Within ML-r2SCAN on a learned potential's paths, C migration by the vacancy mechanism in TiNbC2 (space group P4/mmm) (path: the easiest) is found to have a migration barrier of 3.85 eV. triclinic Sr2Ac3LaZn2O10 (space group P-1, no. 2) was studied in ML-r2SCAN, where its mean lattice thermal conductivity with one isotope of each element at 300 K by the Boltzmann equation in r2SCAN equals 1.55 W/(m K). a film of orthorhombic K2Se3(100) on cubic Ge(100) was studied in ML-r2SCAN+rVV10 with HSE06 band edges, where its valence offset (film less substrate) equals -1.12 eV. A Ga-on-Te antisite defect in monoclinic gallium sesquitelluride (space group Cc, no. 9) was studied in ML-r2SCAN with HSE06 band edges (remark: further charges may be stable), where its transition level above valence band (0/-1) equals 0.80 eV. monoclinic RbReIrC4O8 (space group Cc, no. 9) was studied in ML-HSE06, where its electronic permittivity equals 3.14. rhombohedral Y2Au4Al (space group R-3m, no. 166) was studied in ML-r2SCAN, where its plasma frequency equals 4.29 eV. A Ti-for-Al substitution in hexagonal aluminium nitride (space group P63mc, no. 186) was studied in ML-r2SCAN with HSE06 band edges (remark: further charges may be stable), where its transition level above valence band (+1/0) equals 3.82 eV. Within ML-r2SCAN, tetragonal NbRhPtCu (space group I-4m2, no. 119) is found to have a formation energy of -0.53 eV/atom. Within ML-r2SCAN, melt-quenched amorphous 43ZrO2·30TiO2·27HfO2 (remark: a learned potential made the glass) is found to have a static dielectric constant of 23.6. Within ML-r2SCAN, the monoclinic HoSc7O12 (1 0 -1) surface (space group C2/c, no. 15) (remark: 4f levels left out) is found to have an ionization energy of 6.10 eV. Within ML-r2SCAN, the (001) surface of Al4SbSiTe3 (space group C2/m) is found to have a surface energy of 0.04 J/m2. Within ML-HSE06, monoclinic SrMgBeGa2N4 (space group P2/m, no. 10) is found to have a formation energy of -0.69 eV/atom. Within ML-r2SCAN with HSE06 band edges, interstitial O in CuSiO3 (space group P-62m) (remark: further charges may be stable) is found to have a transition level above valence band (0/-1) of 2.19 eV. A Zr-for-La substitution in triclinic TlLa3O6 (space group P-1, no. 2) (growth conditions giving the lowest defect formation energy) was studied in ML-r2SCAN with HSE06 band edges (remark: further charges may be stable), where its formation energy with Fermi level in mid gap equals 0.37 eV. A dilute W solute in alpha-elemental tantalum was studied in ML-r2SCAN, where its heat of solution from its element equals -0.17 eV. Within ML-r2SCAN+rVV10, orthorhombic Au2O3(110) grown on α-ThSiO4(100) (remark: this method failed a lab check) is found to have a work of separation of 1.68 J/m².